formula  method  remark  electron barrier from the first layer into the second [eV]
Zn0.3125Cd0.6875Se/In0.6875Al0.3125As on InP(001)  ML-HSE06 + SOC  this method failed a lab check  0.2
interface of GaAs with In₀.₀₆₂₅Al₀.₉₃₇₅As₀.₁₂₅P₀.₈₇₅ (substrate: AlP₀.₈₁₂₅Sb₀.₁₈₇₅(001))  ML-HSE06 + SOC  this method failed a lab check  -0.3
interface of In₀.₂₅Ga₀.₇₅As₀.₄₃₇₅P₀.₅₆₂₅ with AlGaAs (Al content 43.75%) (substrate: InP(001))  ML-HSE06 + SOC  this method failed a lab check  0.3
In0.4375Al0.5Ga0.0625As/Ge on Si0.25Ge0.75(001)  ML-HSE06 + SOC  this method failed a lab check  -0.1
interface of AlAsSb (Sb content 56.25%) with In₀.₂₅Al₀.₆₈₇₅Ga₀.₀₆₂₅As₀.₉₃₇₅P₀.₀₆₂₅ (substrate: Si₀.₂₅Ge₀.₇₅(001))  ML-HSE06 + SOC  this method failed a lab check  0.2
Zn0.3125Cd0.6875Se/In0.6875Al0.3125As on Zn0.375Cd0.625Se(001)  ML-HSE06 + SOC  this method failed a lab check  0.1
interface of In₀.₁₂₅Ga₀.₈₇₅As₀.₈₁₂₅P₀.₁₈₇₅ with Si (substrate: GaAs(110))  ML-HSE06 + SOC  this method failed a lab check  -0.4
interface of AlGaN (Al content 50%) with InAlN (In content 6.25%) (substrate: GaN(0001))  ML-HSE06 + SOC  this method failed a lab check  0.4